{"compound": "RbHgF₃(110) (Pm3̄m) on a ThOS(001) (P4/nmm) substrate, fit 2", "method": "ML-r²SCAN+rVV10", "remark": "this method failed a lab check", "work of separation [J/m²]": 1.26}
{"compound": "FeSn₂(101) (I4/mcm) on a CaNb₂O₆(010) (Pbcn) substrate", "method": "ML-r²SCAN+rVV10", "remark": "this method failed a lab check", "work of separation [J/m²]": 0.67}
{"compound": "MgCl₂(0001) (P3̄m1) on an Ag₂SiS₃(101̄) (P2₁/c) substrate", "method": "ML-r²SCAN+rVV10", "remark": "this method failed a lab check", "work of separation [J/m²]": 0.15}
{"compound": "ZnCN₂(110) (I4̄2d) on a La₂O₃(110) (Ia3̄) substrate", "method": "ML-r²SCAN+rVV10", "remark": "this method failed a lab check", "work of separation [J/m²]": 1.04}